Properties predicted by machine learning (not simulated directly):

Calculations on Zr$_3$As in Pm-3n with ML-DFT-r2SCAN yield a F$_{vib}$(200 K) of -0.4 meV atom⁻¹.
Calculations on CoLaAsO in P4/nmm with ML-DFT-r2SCAN yield a F$_{vib}$(200 K) of 21.2 meV atom⁻¹.
With ML-DFT-r2SCAN, we obtain for LiTbW2O8 in P2/m a F$_{vib}$(200 K) of 58.9 meV atom⁻¹.
With ML-r2SCAN+rVV10, we obtain for FrCsLa2Cd2S6 in P-1 a F$_{vib}$(200 K) of -5.0 meV atom⁻¹.
With ML-r2SCAN+U, we obtain for MoVBi$_2$O$_6$ in R3 a F$_{vib}$(200 K) of 40.6 meV atom⁻¹.
With ML-DFT-r2SCAN, we obtain for Lu$_3$SbO$_3$ in C2/m a F$_{vib}$(200 K) of 21.9 meV atom⁻¹.
With ML-r2SCAN+U, we obtain for W$_3$Ni$_2$HfO$_{12}$ in Pccn a F$_{vib}$(200 K) of 59.2 meV atom⁻¹.
With ML-r2SCAN+rVV10, we obtain for NbCu$_3$S$_2$Se$_2$ in Cmm2 a F$_{vib}$(200 K) of 11.8 meV atom⁻¹.
With ML-DFT-r2SCAN, we obtain for Hf$_3$W$_2$O$_{12}$ in Pbcn a F$_{vib}$(200 K) of 52.1 meV atom⁻¹.
With ML-DFT-r2SCAN, we obtain for Ti$_5$Ba$_4$Si$_4$O$_{22}$ in C2/m a F$_{vib}$(200 K) of 66.9 meV atom⁻¹.
With ML-DFT-r2SCAN, we obtain for C$_{18}$H$_{14}$CuN$_8$ in P-1 a F$_{vib}$(200 K) of 193.4 meV atom⁻¹.
Calculations on VScO$_3$ in R-3 with ML-r2SCAN+U yield a F$_{vib}$(200 K) of 62.0 meV atom⁻¹.
With ML-r2SCAN+rVV10, we obtain for MnMg$_2$S$_3$ in Cc a F$_{vib}$(200 K) of 26.7 meV atom⁻¹.
With ML-r2SCAN+rVV10, we obtain for Rb3SbSe3 in P213 a F$_{vib}$(200 K) of -28.3 meV atom⁻¹.
Calculations on Mn$_2$Mg$_6$AsNF$_{13}$ in P-6m2 with ML-DFT-r2SCAN yield a F$_{vib}$(200 K) of 43.8 meV atom⁻¹.
With ML-DFT-r2SCAN, we obtain for PdPtF6 in R-3 a F$_{vib}$(200 K) of 38.9 meV atom⁻¹.